# A fitted model's guesses for materials that may not exist (not first-principles results)

| compound | symmetry | system | theory | remark | result |
|---|---|---|---|---|---|
| CsCl-type NdZn(110) on an orthorhombic BaMgF$_4$(010) substrate | - | - | ML-r2SCAN+rVV10 with HSE06 band edges | this method failed a lab check; 4f levels left out | electron barrier 1.59 eV |
| cubic RbF(100) grown on rhombohedral GeTe(11-20) | - | - | ML-r2SCAN+rVV10 with HSE06 band edges | - | valence offset (film less substrate) -2.96 eV |
| (10-13)-oriented LaMn$_2$Mo$_2$C$_4$ surface | No. 194 | - | ML-DFT-r2SCAN | - | surface energy 1.83 J/m² |
| amorphous Ti55La45 oxide | - | - | ML-r2SCAN+rVV10 | a learned potential made the glass | formation energy -3.59 eV/atom |
| Zn$_3$As$_2$S$_2$ | No. 21 | - | ML-r2SCAN+rVV10 | - | mean electron effective mass 0.29 electron masses |
| Pt$_2$TcTa | No. 225 | - | ML-DFT-r2SCAN | - | bulk modulus 290 GPa |
| In0.5Al0.4375Ga0.0625P/AlAs0.75Sb0.25 on GaAs(001) | - | - | ML-HSE06 + spin-orbit coupling | this method failed a lab check | hole barrier from the first layer into the second -0.70 eV |
| amorphous SiO$_2$/HfO$_2$ stack with an oxide layer whose cations are 50% aluminum and 50% samarium | - | - | ML-DFT-r2SCAN | a learned potential made the glass; this method failed a lab check; the HfO2 is largely crystalline | threshold shift -0.253 V |
| interface of GaAs with InGaAs (In content 56.25%) grown on GaAs(001) | - | - | ML-HSE06 + spin-orbit coupling | this method failed a lab check | hole barrier from the first layer into the second -0.21 eV |
| Hf2Cr2N3 | C2/m | (100) surface | ML-DFT-r2SCAN | - | work function 4.54 eV |
| GaB$_3$P$_4$ | No. 121 | - | ML-HSE06 with spin-orbit coupling | - | estimated band gap 1.49 eV |
| MgIn2Cl4 | P42/nnm | - | ML-r2SCAN+U+rVV10 | - | mean electron effective mass 0.53 electron masses |
| Hf-Sc-O glass (cation ratio Hf:Sc = 96:4) | - | - | ML-r2SCAN+rVV10 | a learned potential made the glass | density 9.35 g/cm³ |
| InP(110) with a LaTe overlayer | - | - | ML-DFT-r2SCAN | - | interface energy 0.07 J/m² |
| LaLu$_2$B$_6$ | No. 166 | - | ML-DFT-r2SCAN | - | estimated band gap 0.00 eV |
| P2/c ZnWO4(010) on Pbam Ca2SnO4(010) | - | - | ML-r2SCAN+rVV10 with HSE06 band edges | - | valence offset (film less substrate) -0.70 eV |
| NbRh$_2$Zn | No. 59 | - | ML-r2SCAN, quasi-harmonic to first order | - | mean linear thermal expansion at 300 K by r2SCAN 9.1 10⁻⁶/K |
| interface of KNbO$_3$ with NaTaO$_3$ grown on K$_{0.5}$Ag$_{0.5}$TaO$_3$(001) | - | - | an ML model of a dielectric-dependent hybrid + spin-orbit coupling | this method failed a lab check | hole barrier from the first layer into the second 0.22 eV |
| MgCoGeO5 | C2/c | - | ML-r2SCAN+U | - | hole mass 2.70 m_e |
| Cu$_2$BiS$_3$ | No. 43 | neutral missing copper atom (VCu), Cu-rich | ML-DFT-r2SCAN | - | formation energy 0.97 eV |
| In$_3$Ag$_{13}$Pd$_4$Au$_5$ | No. 87 | - | ML-DFT-r2SCAN | - | plasma frequency 6.07 eV |
| amorphous B57Al17Bi15Ni11 oxide | - | - | ML-r2SCAN with HSE06's shift | a learned potential made the glass; this method failed a lab check | estimated Tauc gap 4.69 eV |
| TaO2Br | Pnma | (100) surface | ML-r2SCAN+D4 | - | ionization potential 7.56 eV |
| interface of CdSSe (Se content 62.5%) with In$_{0.625}$Al$_{0.375}$As$_{0.125}$P$_{0.875}$ grown on InP(001) | - | - | ML-HSE06 + spin-orbit coupling | this method failed a lab check | electron barrier from the first layer into the second 0.80 eV |